Estimates, from a fitted model

# ML-estimated lattice constant c [Å]; ML-estimated linear coefficient of thermal expansion [ppm/K]; ML-estimated bulk modulus [GPa]; ML-estimated volume per atom [Å³]
hexagonal GdGa0.96Al0.04C4 [#191]: 7.54, 10.0, 87, 14.20
tetragonal Na5Zn3F14 [#94]: 8.16, 23.2, 41.2, 12.73
NbOs2Si2 [I4/mmm]: 7.32, 7.5, 247, 14.20
tetragonal TiLi6SeO8 [#141]: 12.84, 21.3, 84, 9.05
Ca3ZnVS6 [R-3c]: 12.11, 12.7, 58, 21.2
CuBiSe0.9S0.1O [P4/nmm]: 9.34, 16.9, 83, 17.31
PrGeIr [P-62m]: 5.14, 10.2, 128, 20.2
tetragonal Tb26Re8Al9 [#127]: 8.04, 10.4, 74, 24.8
tetragonal Ni8Hg8SI [#75]: 5.31, 18.1, 92, 17.29
tetragonal Sr2Mn0.75Ge0.25GaO5.5 [#123]: 10.95, 10.7, 148, 11.95
Fe2(HAsO3)3 [P63/m]: 7.83, 15.0, 41.2, 12.25
hexagonal Ir0.52Pt0.48 [#194]: 4.923, 7.3, 322, 14.46
hexagonal ScAs6Pt6 [#191]: 6.24, 10.4, 163, 17.25
NaAl3H6S2O14 [R-3m]: 17.49, 15.6, 60, 8.95
rhombohedral Cr1.95Bi0.05O3 [#167]: 16.57, 7.3, 226, 9.73
hexagonal Sr4Mg3H14 [#189]: 5.70, 14.7, 44.4, 12.22
hexagonal HoGaCo6Sb5 [#191]: 8.13, 11.8, 121, 16.86
SrZnAsF [P4/nmm]: 8.70, 17.4, 62, 19.32
hexagonal Hf3MnC2 [#194]: 11.26, 7.8, 185, 14.20
hexagonal CaSbPt [#189]: 5.47, 14.5, 91, 22.3
hexagonal Ti2.43Ta2.57AlC4 [#194]: 21.92, 8.0, 228, 12.01
hexagonal Y2Ni12P7 [#174]: 3.463, 12.3, 178, 12.54
tetragonal PrCo2.2Si1.6Ge0.4 [#139]: 10.65, 11.0, 116, 15.75
Yb0.9Dy0.1AgS2 [I41/amd]: 11.15, 11.4, 69, 21.3